In0.125Ga0.875As/Al0.0625Ga0.9375Sb heterojunction grown on InP(001)
functional: ML-HSE06 with spin–orbit coupling
remark: this method failed a lab check
conduction-band offset (Al0.0625Ga0.9375Sb minus In0.125Ga0.875As): 0.74 eV